Values estimated by a neural network for possibly hypothetical materials

CeBa2O4 (C2, No. 5)
functional: ML-r2SCAN
m_e*: 48 m₀

Sr2GeTe4 (Ama2, No. 40)
functional: ML-r2SCAN
m_e*: 0.35 m₀

AlCu2DySr2O7 (Cc, No. 9)
functional: ML-r2SCAN
m_e*: 1.50 m₀

ordered Cs0.6Rb0.4Au (R-3m, No. 166)
functional: ML-r2SCAN
m_e*: 0.34 m₀

Cs3AcAs2O8 (P-3m1, No. 164)
functional: ML-r2SCAN
m_e*: 0.44 m₀

TcNb2Li2Br6Cl10 (P1, No. 1)
functional: ML-r²SCAN+rVV10
m_e*: 8.2 m₀

Na2VO6P (P21/c, No. 14)
functional: ML-r2SCAN
m_e*: 24.9 m₀

ZnCWO6 (P-31c)
functional: ML-r2SCAN
m_e*: 1.49 m₀

Mg3Al7O13Cl (F-43c)
functional: ML-r2SCAN
m_e*: 0.42 m₀

SrMn(CO3)2 (R-3)
functional: ML-r²SCAN+U
m_e*: 1.41 m₀

RbGeON (Pca21)
functional: ML-r2SCAN
m_e*: 0.35 m₀

Nb2Ca4O9 (P1, No. 1)
functional: ML-HSE06 with spin-orbit coupling where it matters, over all directions
m_e*: 2.24 m₀

CdRb2GeCl6 (Fm-3m, No. 225)
functional: ML-r²SCAN+rVV10
m_e*: 0.34 m₀

Sr2BiNbO6 (Pn-3)
functional: ML-r2SCAN
m_e*: 0.92 m₀

C16F16O2S (P-1, No. 2)
functional: ML-r²SCAN+rVV10
m_e*: 5.7 m₀

AuCs3I2 (Amm2, No. 38)
functional: ML-r²SCAN+rVV10
m_e*: 0.68 m₀

InRb3P2 (P-1, No. 2)
functional: ML-r²SCAN+rVV10
m_e*: 0.225 m₀

ordered Sr0.75Ca0.25O (Cmmm, No. 65)
functional: ML-r2SCAN
m_e*: 0.53 m₀

C8H8N2Cl2 (C2/m, No. 12)
functional: ML-r²SCAN+rVV10
m_e*: 3.5 m₀

CaAl2O4 (P21/c)
functional: ML-HSE06 with spin-orbit coupling where it matters
m_e*: 0.44 m₀

KCsGe2Sb2 (P1, No. 1)
functional: ML-r²SCAN+rVV10
m_e*: 0.54 m₀

Bi6La4Rb15K5O25 (Cm, No. 8)
functional: ML-r²SCAN+rVV10
m_e*: 1.83 m₀

Mg2PbSe3 (Immm, No. 71)
functional: ML-r2SCAN
m_e*: 0.272 m₀

SnCa2O4 (P42/ncm, No. 138)
functional: ML-r²SCAN+U
m_e*: 0.43 m₀